Surrogate-model predictions

crystal	space group	system	method	result
bulk 2H-WS2	-	Al on W's site next to Re on W's site	ML-predicted HSE06	binding energy (positive if they attract) (Fermi level at mid-gap) 1.13 eV
wurtzite gallium nitride	-	aluminum substitutional on gallium paired with vanadium in an interstitial position	ML-HSE06	binding energy (positive if they attract) (Al_Ga(0) + vanadium_i(+3) → Al_Ga–vanadium_i(+3)) 0.02 eV
argutite (GeO2)	-	Cu on the Ge site next to a Na interstitial	ML-predicted HSE06	pair binding energy at total charge -1 1.4 eV
zinc-blende InP	F-43m	Zr_In substitutional defect next to O on the P sublattice	surrogate HSE06	binding energy with pair and constituents neutral 0.65 eV